| compound | space group | case | method | remark | result |
|---|---|---|---|---|---|
| a-Si–La–Mg–O (18.4 at.% Si, 10 at.% La, 10 at.% Mg and 61.7 at.% O) | - | - | ML-r2SCAN+rVV10 | a learned potential made the glass | material density 3.89 g cm⁻³ |
| TiSbO₄ | No. 35 | - | ML-hybrid DFT (HSE06) | - | optical dielectric constant 5.34 |
| ML WS₂ supported on Rh(100) | - | - | ML-r2SCAN+rVV10 with HSE06 band edges | this method failed a lab check | electron Schottky barrier 0.96 eV |
| CuSbTeSe | No. 160 | - | ML-DFT (PBEsol) | - | shear modulus 18.6 GPa |
| ML PtS₂ supported on Cu(110) | - | - | ML-r2SCAN+rVV10 with HSE06 band edges | this method failed a lab check | electron Schottky barrier 0.99 eV |
| Mg2NF | I41/amd | O on N's site, in the growth that favours it most | ML-r2SCAN with HSE06 band edges | further charges may be stable | defect formation energy E^f for a mid-gap Fermi level 0.09 eV |
| Pb₃Zr₂HfO₉ | No. 148 | - | ML-DFT (r2SCAN) | - | hole mass 1.04 m₀ |
| AlMnLa₆RbSe₇ | No. 12 | - | ML-r2SCAN+rVV10 | - | B0 48.6 GPa |
| AgRbF₄ | No. 140 | - | ML-DFT (r2SCAN) | - | hole mass 7.4 m₀ |
| Sc5Sn3 on AlGaN2(0001) | - | - | ML-r2SCAN with HSE06 band edges | this method failed a lab check | electron Schottky barrier 1.33 eV |
| V3Sb(PO4)6 | R3 | - | ML-hybrid DFT (HSE06) | - | estimated band-gap energy 2.38 eV |
| amorphous Si74Mo10La8P8 oxide | - | - | ML-r2SCAN+rVV10 | a learned potential made the glass | energy of formation -2.91 eV atom⁻¹ |